Rough figures, taken from calculations and perturbed at random

Crystal	Symmetry	System	Method	Remark	Result
4H-SiC	No. 186	fluorine–oxygen defect pair (F_i–O_i)	approximate HSE06	-	binding energy Eb (F_i′ + O_i^× ⇌ (F_i-O_i)′, positive = bound) 0.8 eV
monoclinic HfO2	-	aluminum–sulfur defect pair (Al_Hf–S_O)	approximate HSE06	a level of Al_Hf–S_O may be missing	binding energy Eb (n-type limit, EF = Ec, positive = bound) 1.2 eV
β-Ga2O3	C2/m	Zr on Ga's site next to a vacancy of Ga	approximate HSE06	Zr_Ga–v_Ga(+2) can rearrange into a lower defect; the host may rearrange around Zr_Ga–v_Ga(+2); Zr_Ga–v_Ga can rearrange into a lower defect; v_Ga(+1) can rearrange into a lower defect; the host may rearrange around v_Ga(+1); v_Ga can rearrange into a lower defect	binding energy Eb (Zr_Ga^• + V_Ga^• ⇌ (Zr_Ga-V_Ga)^••, positive = bound) -0.49 eV
α-Al2O3	-	silicon–zirconium defect pair (Si_Al–Zr_Al)	approximate HSE06	some electrons of Si_Al–Zr_Al(-3) may be the host's own; some electrons of Si_Al(-2) may be the host's own	binding energy Eb (Si_Al′′ + Zr_Al′ ⇌ (Si_Al-Zr_Al)′′′, positive = bound) 1.99 eV